Values estimated by a neural network for known or invented materials:

[ML-r2SCAN with HSE06 band edges] zinc beryllium selenide Zn₃BeSe₄ in I-42m, selenium on the zinc site (Se_Zn) (remark: further charges may be stable): charge-state transition level (0/+1) referenced to the VBM = 0.64 eV
[ML-DD-RSH-CAM] CuSr₂O₂Br in R-3m, lithium on the strontium site (Li_Sr) (remark: further charges may be stable): charge-state transition level (0/+1) referenced to the VBM = 1.02 eV
[ML-r2SCAN+rVV10 with HSE06 band edges] HfNa₂As₄Se₅O₄ in P2₁/c, oxygen self-interstitial (Oᵢ) (remark: further charges may be stable): charge-state transition level (0/+1) referenced to the VBM = 0.25 eV
[ML-HSE06] double perovskite YSr₂SbO₆, manganese on the antimony site (Mn_Sb) (remark: further charges may be stable): charge-state transition level (0/+1) referenced to the VBM = 0.47 eV
[ML-r2SCAN with HSE06 band edges] strontium titanium oxide Sr₂TiO₄ in P2₁/c, niobium on the titanium site (Nb_Ti) (remark: further charges may be stable): charge-state transition level (0/+1) referenced to the VBM = 4.60 eV
[ML-r2SCAN+rVV10 with HSE06 band edges] Sn₆Cd₃Zn₂MnSb₁₂ in I-4, hydrogen interstitial defect (Hᵢ) (remark: further charges may be stable): charge-state transition level (0/+1) referenced to the VBM = 0.39 eV
[ML-HSE06] strontium cobalt tantalum oxide Sr₂CoTaO₆ in Fm-3m, fluorine on the oxygen site (F_O) (remark: further charges may be stable): charge-state transition level (0/+1) referenced to the VBM = 2.52 eV
[ML-DD-RSH-CAM] NbPO₄ in Pna2₁, titanium on the niobium site (Ti_Nb) (remark: further charges may be stable): charge-state transition level (0/+1) referenced to the VBM = 0.67 eV
[ML-r2SCAN+rVV10 with HSE06 band edges] lithium sodium telluride LiNaTe in Pnma, sodium self-interstitial (Naᵢ) (remark: further charges may be stable): charge-state transition level (0/+1) referenced to the VBM = 3.05 eV
[ML-DD-RSH-CAM] AgInTeSe in Cc, Sn on In's site (remark: further charges may be stable): charge-state transition level (0/+1) referenced to the VBM = 1.15 eV
[ML-HSE06] orthorhombic CaF₂, thulium on the calcium site (Tm_Ca) (remark: further charges may be stable; 4f levels left out): charge-state transition level (0/+1) referenced to the VBM = 8.66 eV
[ML-DD-RSH-CAM] InTbSiO₅ in Pbca, vacant oxygen site (Va_O) (remark: further charges may be stable; 4f levels left out): charge-state transition level (0/+1) referenced to the VBM = 4.58 eV
[ML-HSE06] zinc bismuth oxide ZnBi₂O₄ in C2/c, vacant oxygen site (Va_O) (remark: further charges may be stable): charge-state transition level (0/+1) referenced to the VBM = 2.44 eV
[ML-HSE06] Li2CoGeS4 in Pc, monoclinic, Sm dopant on a Ge site (remark: further charges may be stable; 4f levels left out): charge-state transition level (0/+1) referenced to the VBM = 0.55 eV
[ML-r2SCAN with HSE06 band edges] Hf2NiRuSb2 in I-42d, Mo on Sb's site (remark: further charges may be stable): charge-state transition level (0/+1) referenced to the VBM = 0.38 eV
[ML-DD-RSH-CAM] BiBa₂SbO₆ in C2/m, chlorine on the oxygen site (Cl_O) (remark: further charges may be stable): charge-state transition level (0/+1) referenced to the VBM = 3.14 eV
[ML-r2SCAN+rVV10 with HSE06 band edges] ZrP₂S₆ in Fdd2, vacant sulfur site (Va_S) (remark: further charges may be stable): charge-state transition level (0/+1) referenced to the VBM = 0.33 eV
[ML-r2SCAN with HSE06 band edges] MgSi₂O₅ in Cmcm, vacant silicon site (Va_Si) (remark: further charges may be stable): charge-state transition level (0/+1) referenced to the VBM = 1.42 eV
[ML-HSE06] CsScSe₂O₈ in P-3, copper on the scandium site (Cu_Sc) (remark: further charges may be stable): charge-state transition level (0/+1) referenced to the VBM = 0.24 eV
[ML-DD-RSH-CAM] strontium niobium molybdenum oxide Sr₂NbMoO₆ in C2/m, aluminum on the strontium site (Al_Sr) (remark: further charges may be stable): charge-state transition level (0/+1) referenced to the VBM = 2.12 eV
[ML-HSE06] strontium indium tin oxide SrIn₄Sn₂O₉ in P-43m, strontium self-interstitial (Srᵢ) (remark: further charges may be stable): charge-state transition level (0/+1) referenced to the VBM = 2.13 eV
[ML-r2SCAN with HSE06 band edges] indium tungsten oxide In₂WO₆ in P4₂/mnm, chlorine on the oxygen site (Cl_O) (remark: further charges may be stable): charge-state transition level (0/+1) referenced to the VBM = 2.91 eV
[ML-DD-RSH-CAM] Zn₉Be₃Se₄S₈ in P-43m, zinc on the selenium site (Zn_Se) (remark: further charges may be stable): charge-state transition level (0/+1) referenced to the VBM = 2.42 eV
[ML-HSE06] lanthanum tungsten nitride LaWN₃ in P2₁/m, lanthanum self-interstitial (Laᵢ) (remark: further charges may be stable): charge-state transition level (0/+1) referenced to the VBM = 2.09 eV